ML-r2SCAN meta-GGA gives Mn2CuAl [Fm-3m] a modulus of rigidity (G) of 50 GPa.
ML-r2SCAN+rVV10 predicts that Si0.79Hf0.21ON0.67 glass (remark: a learned potential made the glass) has a volumetric mass density of 4.15 g/cc.
ML-r2SCAN+U and HSE06 gives NiY4NaO8 [Cmmm, #65] an ion-clamped dielectric constant of 4.13.
ML-HSE06 hybrid DFT predicts that MgSiO3 [P-1] has a formation energy from the elements of -2.92 eV/atom.
ML-r2SCAN+rVV10 with HSE06 band edges predicts that Pmc21 AlGaN2(100) [wurtzite (11-20)] contacted by C2/m NbAs2(001) (remark: this method failed a lab check) has an n-SBH of 1.81 eV.
ML-HSE06 hybrid DFT predicts that SnB6Se8 [P-3m1, #164] has an ion-clamped dielectric constant of 7.45.
ML-r2SCAN meta-GGA gives Ca3Al2O6 [C2/m] a predicted bandgap of 4.01 eV.
ML-r2SCAN meta-GGA gives Al2CdO4 [R-3, #148] a Tr(κL)/3 of the isotopically pure material at 300 K (BTE, r2SCAN functional) of 5.8 W m-1 K-1.